compound; space group; method; result
AlCu2As3S8; Fd-3m; ML-DFT-r2SCAN; transport spin polarisation 3 %
Na2LaCeS4; P2/m; ML-r2SCAN+rVV10 shifted to the HSE06 gap; direct absorption onset at α = 10 μm⁻¹ 5.35 eV
Ca3ZnPd2Pt12; F-43m; ML-DFT-r2SCAN; density of states at the Fermi energy 0.63 per eV per atom
Sr23CdNi24O72; Cm; ML-r2SCAN+U; predicted Eg (direct) 1.44 eV